Surrogate-model predictions

According to surrogate HSE06, the first-neighbour pair formed by a single Si atom replacing O and substitutional Si on the Al site in α-Al2O3 (space group R-3c) has a binding energy (positive if they attract) (between neutral defects) of 4.99 eV.
At the surrogate HSE06 level, interstitial N next to interstitial Na in monoclinic HfO2 (space group P21/c) shows a binding energy of the +2 complex of 0.02 eV.
According to ML-estimated r2SCAN, Te(N) diffusing via V(N) in ZrN (rock-salt) has a kinetic barrier to long-range diffusion of 4.04 eV.
According to surrogate r2SCAN, Ni_i in the +2 charge state in WSe2 (bulk 2H) has a migration barrier of 1.17 eV.
According to surrogate HSE06, Ca on Be's site next to interstitial K in wurtzite BeO (remark: shallow levels aren't counted) has a -1/-3 level, VBM-referenced of 9.53 eV.
At the ML-predicted r2SCAN level, Au migration by the interstitial mechanism in HfZrO4 (space group Pc) (ordered ferroelectric, charge +1) shows a migration barrier of 1.3 eV.
According to ML-HSE06, a complex of aluminum in place of one germanium atom and calcium substituting for germanium in rutile GeO2 has an energy lowering upon pairing, Al_Ge(-1) + Ca_Ge(-1) → Al_Ge–Ca_Ge(-2) of -0.07 eV.
According to ML-HSE06, B on Si's site next to Sn on Si's site in HfSiO4 (space group I41/amd) has an energy released by the reaction B_Si(+1) + Sn_Si(0) → B_Si–Sn_Si(+1) of 0.51 eV.
According to ML-predicted HSE06, the first-neighbour pair formed by the Ga vacancy and one Sb atom in place of a host Ga atom in crystalline InGaZnO4, with Ga and Zn ordered in rows has a binding energy associated with Sb_Ga(+2) + v_Ga(0) → Sb_Ga–v_Ga(+2) of 0.56 eV.
At the ML-predicted hybrid DFT (HSE06) level, the vanadium interstitial next to the cobalt interstitial in β-gallium oxide shows an Eb (> 0 is attractive) for Co_i (q = +1) + vanadium_i (q = +2) ⇌ (Co_i–vanadium_i) (q = +3) of -0.62 eV.
According to ML-estimated HSE06, the oxygen vacancy next to an extra, interstitial fluorine atom in α-quartz SiO2 has a binding energy (positive if they attract) (between neutral defects) of 3.03 eV.
At the ML-r2SCAN level, the +5 state of interstitially diffusing Sb in Sc2O3 (space group Ia-3) (bixbyite) shows a migration barrier of 2.43 eV.
At the ML-HSE06 level, I on O's site next to Mg on Sn's site in tetragonal SnO shows a binding energy when E_F lies at the conduction band's bottom of 0.92 eV.
At the estimated HSE06 level, a complex of an extra Li atom between lattice sites and the Ag-on-Al substitution at nearest-neighbour separation in wurtzite AlN (space group P63mc) (remark: shallow levels aren't counted) shows a E(0/-1) − E_VBM of 1.64 eV.
At the surrogate HSE06 level, a N atom occupying an O site beside substitutional Ga on the O sublattice in bixbyite In2O3 shows a charge-neutral pair binding energy of 1.99 eV.
According to estimated HSE06, an As atom occupying a Ga site paired with an O interstitial in wurtzite GaN has a charge-conserving binding energy for As_Ga(0) + O_i(0) → As_Ga–O_i(0) of 2.18 eV.
At the ML-estimated r2SCAN level, Ti migration by the vacancy mechanism in ZnTe (space group F-43m) (zinc-blende, on Zn's site, paired with a vacancy of Zn, charge 0) shows a migration barrier of 1.42 eV.
At the ML-HSE06 level, Zr substituting for La next to a Ni_i interstitial in hexagonal La2O3 (remark: shallow levels aren't counted) shows a location of ε(+1/-1) above the valence band edge of 4.69 eV.
At the surrogate HSE06 level, Al on the Sr sublattice directly beside one Fe atom in place of a host Ti atom in tetragonal SrTiO3 shows a binding energy, neutral complex from neutral partners of 2.53 eV.
At the ML-predicted HSE06 level, interstitial O beside a Sr atom occupying a Zr site in m-ZrO2 shows an energy lowering upon pairing, Sr_Zr(-2) + O_i(0) → Sr_Zr–O_i(-2) of 0.62 eV.
According to estimated HSE06, Cl(i)(-1) in MgO (rock-salt) has an energy barrier for diffusion (excluding formation) of 1.42 eV.
According to surrogate HSE06, Na at an interstitial site and a single Si vacancy side by side in 3C-SiC has a complex binding energy with E_F at mid-gap of 1.6 eV.
At the ML-predicted HSE06 level, Sc substituting for Si immediately neighbouring the C_Ge substitutional defect in zinc-blende SiGe (an ordered alloy) shows a binding energy of the pair in charge state -1 of 0.78 eV.
At the ML-r2SCAN level, Zr migration by the vacancy mechanism in Si (space group Fd-3m) (diamond-cubic, on Si's site, paired with a vacancy of Si, charge -2) shows a rate-limiting migration barrier of 2.15 eV.
According to ML-estimated HSE06, the In_C-Si_C complex in cubic diamond (C) has a binding energy (positive if they attract) (between neutral defects) of -1.01 eV.
According to ML-HSE06, the Mg_Si substitutional defect with Re on the Si sublattice as its nearest neighbour in β-Si3N4 (space group P63/m) has a binding energy of the complex formed via Mg_Si(-2) + Re_Si(-1) → Mg_Si–Re_Si(-3) of -0.85 eV.
At the estimated HSE06 level, one F atom in an interstitial position next to a single Na interstitial in h-BN (space group P63/mmc) shows an equilibrium binding energy at mid-gap of 1.76 eV.
At the ML-estimated HSE06 level, diffusing Ge interstitials carrying total charge +2 in LiTaO3 (rhombohedral) shows a long-range migration barrier of 1.61 eV.
According to estimated HSE06, the Be_Ga-Te_As pair in zinc-blende GaAs (space group F-43m) has a binding energy when E_F lies at mid-gap of 0.48 eV.
According to ML-predicted HSE06, a complex of interstitial Li and I at a site normally held by Te at nearest-neighbour separation in zinc-blende CdTe (remark: shallow levels aren't counted) has a ε(+2/0) above the valence band maximum of 1.43 eV.
According to ML-predicted HSE06, C on the Se sublattice as a nearest neighbour of F substituting for Se in zinc-blende ZnSe (remark: shallow levels aren't counted) has a 0/-1 thermodynamic level (from VBM) of 0.71 eV.
According to ML-estimated HSE06, Se occupying one O site as a nearest neighbour of F occupying one O site in rutile TiO2 (space group P42/mnm) (remark: shallow levels aren't counted) has a transition level above valence band (+3/+1) of 1.18 eV.